# Output of a DFT surrogate for possibly hypothetical materials

crystal, functional, remark, result
"junction between Si0.78125Ge0.125Sn0.09375 and Si0.65625Ge0.25Sn0.09375, pseudomorphic on Si0.875Sn0.125(001)", ML-HSE06 with spin–orbit coupling, this method failed a lab check, valence band offset ΔEv (positive if lower in Si0.65625Ge0.25Sn0.09375) -0.09 eV
Si0.21875Ge0.78125/Si on Si0.5Ge0.5(110), ML-HSE06 with spin–orbit coupling, this method failed a lab check, valence band offset ΔEv (positive if lower in Si) 0.58 eV